TiNi on a-ZrO₂ was studied in ML-r2SCAN meta-GGA (remark: a learned potential made the glass), where its unrelaxed W_sep equals 3.74 J m⁻².